* Sr0.5Ca0.5HfO3/BaZr0.75Ti0.25O3, coherently strained to (001)-oriented KNbO3: an ML model of a dielectric-dependent hybrid + spin-orbit coupling (remark: this method failed a lab check) ΔEc (BaZr0.75Ti0.25O3 relative to Sr0.5Ca0.5HfO3) -1.87 eV
* PbTiO3/SrZr0.5Sn0.5O3 on La0.5Y0.5ScO3(001): an ML model of a dielectric-dependent hybrid + spin-orbit coupling (remark: this method failed a lab check) ΔEc (SrZr0.5Sn0.5O3 relative to PbTiO3) 2.74 eV
* β-Al0.75Ga1.25O3/β-Al1.25Ga0.75O3, coherently strained to (010)-oriented β-Al0.5Ga1.5O3: an ML model of a dielectric-dependent hybrid + spin-orbit coupling (remark: this method failed a lab check) ΔEc (β-Al1.25Ga0.75O3 relative to β-Al0.75Ga1.25O3) 0.53 eV
* AgNbO3/BiSc0.5Lu0.5O3 on SrTiO3(001): an ML model of a dielectric-dependent hybrid + spin-orbit coupling (remark: this method failed a lab check) ΔEc (BiSc0.5Lu0.5O3 relative to AgNbO3) 1.58 eV
* La0.5Y0.5InO3/KTa0.75Nb0.25O3 on SrTiO3(001): an ML model of a dielectric-dependent hybrid + spin-orbit coupling (remark: this method failed a lab check) ΔEc (KTa0.75Nb0.25O3 relative to La0.5Y0.5InO3) -1.71 eV
* La0.5Bi0.5Al0.75Sc0.25O3/LaAlO3, coherently strained to (001)-oriented Na0.5Ag0.5Ta0.5Nb0.5O3: an ML model of a dielectric-dependent hybrid + spin-orbit coupling (remark: this method failed a lab check) ΔEc (LaAlO3 relative to La0.5Bi0.5Al0.75Sc0.25O3) 1.00 eV
* AgNbO3/PbTiO3 on Y0.5Bi0.5ScO3(001): an ML model of a dielectric-dependent hybrid + spin-orbit coupling (remark: this method failed a lab check) ΔEc (PbTiO3 relative to AgNbO3) 0.46 eV
* KTa0.25Sb0.75O3/YGaO3, coherently strained to (001)-oriented SrSn0.5Ti0.5O3: an ML model of a dielectric-dependent hybrid + spin-orbit coupling (remark: this method failed a lab check) ΔEc (YGaO3 relative to KTa0.25Sb0.75O3) 3.16 eV
* Sr0.5Ca0.5Zr0.75Ti0.25O3/CaHf0.5Sn0.5O3, coherently strained to (001)-oriented PbSnO3: an ML model of a dielectric-dependent hybrid + spin-orbit coupling (remark: this method failed a lab check) ΔEc (CaHf0.5Sn0.5O3 relative to Sr0.5Ca0.5Zr0.75Ti0.25O3) 1.47 eV
* PbSn0.25Ti0.75O3/La0.5Y0.5ScO3, coherently strained to (001)-oriented BiScO3: an ML model of a dielectric-dependent hybrid + spin-orbit coupling (remark: this method failed a lab check) ΔEc (La0.5Y0.5ScO3 relative to PbSn0.25Ti0.75O3) 2.79 eV
* K0.5Na0.5NbO3/La0.5Bi0.5Al0.25Sc0.75O3, coherently strained to (001)-oriented La0.5Bi0.5ScO3: an ML model of a dielectric-dependent hybrid + spin-orbit coupling (remark: this method failed a lab check) ΔEc (La0.5Bi0.5Al0.25Sc0.75O3 relative to K0.5Na0.5NbO3) 1.46 eV
* AgTaO3/KNbO3, coherently strained to (001)-oriented K0.5Na0.5TaO3: an ML model of a dielectric-dependent hybrid + spin-orbit coupling (remark: this method failed a lab check) ΔEc (KNbO3 relative to AgTaO3) -0.81 eV
* β-Al1.25In0.5Ga0.25O3/β-AlIn0.5Ga0.5O3, coherently strained to (001)-oriented β-Ga2O3: an ML model of a dielectric-dependent hybrid + spin-orbit coupling (remark: this method failed a lab check) ΔEc (β-AlIn0.5Ga0.5O3 relative to β-Al1.25In0.5Ga0.25O3) -0.31 eV
* BiAl0.75Sc0.25O3/BiAl0.25Sc0.75O3, coherently strained to (001)-oriented Ba0.5Sr0.5TiO3: an ML model of a dielectric-dependent hybrid + spin-orbit coupling (remark: this method failed a lab check) ΔEc (BiAl0.25Sc0.75O3 relative to BiAl0.75Sc0.25O3) 0.59 eV
* β-Al0.5Ga1.5O3/β-Al0.75In0.25GaO3, coherently strained to (−201)-oriented β-LuGaO3: an ML model of a dielectric-dependent hybrid + spin-orbit coupling (remark: this method failed a lab check) ΔEc (β-Al0.75In0.25GaO3 relative to β-Al0.5Ga1.5O3) 0.19 eV
* NaNbO3/La0.5Bi0.5InO3, coherently strained to (001)-oriented BiScO3: an ML model of a dielectric-dependent hybrid + spin-orbit coupling (remark: this method failed a lab check) ΔEc (La0.5Bi0.5InO3 relative to NaNbO3) 1.34 eV
* BaTi0.5Ge0.5O3/Sr0.5Pb0.5Sn0.75Ti0.25O3, coherently strained to (001)-oriented Ba0.5Pb0.5Hf0.25Sn0.75O3: an ML model of a dielectric-dependent hybrid + spin-orbit coupling (remark: this method failed a lab check) ΔEc (Sr0.5Pb0.5Sn0.75Ti0.25O3 relative to BaTi0.5Ge0.5O3) 0.45 eV
* SrTiO3/CaZr0.5Ti0.5O3, coherently strained to (001)-oriented KNbO3: an ML model of a dielectric-dependent hybrid + spin-orbit coupling (remark: this method failed a lab check) ΔEc (CaZr0.5Ti0.5O3 relative to SrTiO3) 0.81 eV
* β-Al0.5In0.25Sc1.25O3/β-Al0.75Ga1.25O3 on β-Al0.5Ga1.5O3(−201): an ML model of a dielectric-dependent hybrid + spin-orbit coupling (remark: this method failed a lab check) ΔEc (β-Al0.75Ga1.25O3 relative to β-Al0.5In0.25Sc1.25O3) -0.71 eV
* PbZr0.25Ti0.75O3/La0.5Y0.5LuO3, coherently strained to (001)-oriented PbZr0.75Ti0.25O3: an ML model of a dielectric-dependent hybrid + spin-orbit coupling (remark: this method failed a lab check) ΔEc (La0.5Y0.5LuO3 relative to PbZr0.25Ti0.75O3) 3.56 eV
* NaNbO3/PbZr0.75Sn0.25O3 on K0.5Na0.5NbO3(001): an ML model of a dielectric-dependent hybrid + spin-orbit coupling (remark: this method failed a lab check) ΔEc (PbZr0.75Sn0.25O3 relative to NaNbO3) 0.57 eV
* Ca0.5Pb0.5Hf0.25Sn0.75O3/KTaO3 on La0.5Y0.5ScO3(001): an ML model of a dielectric-dependent hybrid + spin-orbit coupling (remark: this method failed a lab check) ΔEc (KTaO3 relative to Ca0.5Pb0.5Hf0.25Sn0.75O3) -1.20 eV
* BaTi0.5Ge0.5O3/KTa0.5Sb0.5O3, coherently strained to (001)-oriented GdScO3: an ML model of a dielectric-dependent hybrid + spin-orbit coupling (remark: this method failed a lab check) ΔEc (KTa0.5Sb0.5O3 relative to BaTi0.5Ge0.5O3) 0.27 eV
* β-Al0.25In0.25Ga1.5O3/β-AlGaO3, coherently strained to (−201)-oriented β-Ga2O3: an ML model of a dielectric-dependent hybrid + spin-orbit coupling (remark: this method failed a lab check) ΔEc (β-AlGaO3 relative to β-Al0.25In0.25Ga1.5O3) 0.71 eV
* LaAl0.75Lu0.25O3/Ba0.5Sr0.5TiO3, coherently strained to (001)-oriented LaGa0.5Sc0.5O3: an ML model of a dielectric-dependent hybrid + spin-orbit coupling (remark: this method failed a lab check) ΔEc (Ba0.5Sr0.5TiO3 relative to LaAl0.75Lu0.25O3) -2.67 eV
* NaSbO3/Ba0.5Pb0.5Sn0.25Ti0.75O3, coherently strained to (001)-oriented SrTiO3: an ML model of a dielectric-dependent hybrid + spin-orbit coupling (remark: this method failed a lab check) ΔEc (Ba0.5Pb0.5Sn0.25Ti0.75O3 relative to NaSbO3) 1.02 eV
* β-Ga2O3/β-Al1.25Ga0.75O3 on β-Al0.5In0.25Ga1.25O3(010): an ML model of a dielectric-dependent hybrid + spin-orbit coupling (remark: this method failed a lab check) ΔEc (β-Al1.25Ga0.75O3 relative to β-Ga2O3) 1.26 eV
* β-Al0.75In0.5Ga0.75O3/β-Al1.25In0.25Ga0.5O3, coherently strained to (010)-oriented β-Al0.5In0.25Ga1.25O3: an ML model of a dielectric-dependent hybrid + spin-orbit coupling (remark: this method failed a lab check) ΔEc (β-Al1.25In0.25Ga0.5O3 relative to β-Al0.75In0.5Ga0.75O3) 0.77 eV
* β-AlIn0.25Ga0.75O3/β-Al0.5In0.25Ga1.25O3, coherently strained to (010)-oriented β-In0.25Ga1.75O3: an ML model of a dielectric-dependent hybrid + spin-orbit coupling (remark: this method failed a lab check) ΔEc (β-Al0.5In0.25Ga1.25O3 relative to β-AlIn0.25Ga0.75O3) -0.37 eV
* La0.5Y0.5Al0.5Sc0.5O3/YLuO3, coherently strained to (001)-oriented SrZr0.5Sn0.5O3: an ML model of a dielectric-dependent hybrid + spin-orbit coupling (remark: this method failed a lab check) ΔEc (YLuO3 relative to La0.5Y0.5Al0.5Sc0.5O3) 0.29 eV
* LaScO3/YInO3, coherently strained to (001)-oriented PbHfO3: an ML model of a dielectric-dependent hybrid + spin-orbit coupling (remark: this method failed a lab check) ΔEc (YInO3 relative to LaScO3) -1.33 eV
* β-Al1.5In0.5O3/β-In0.25Ga1.75O3, coherently strained to (001)-oriented β-Ga2O3: an ML model of a dielectric-dependent hybrid + spin-orbit coupling (remark: this method failed a lab check) ΔEc (β-In0.25Ga1.75O3 relative to β-Al1.5In0.5O3) -0.95 eV